Predictions of a model fitted to DFT for known or invented materials

When Nb2W2Mo3 (C2/m) is calculated with ML-DFT-r2SCAN, the incompressibility is 256 GPa.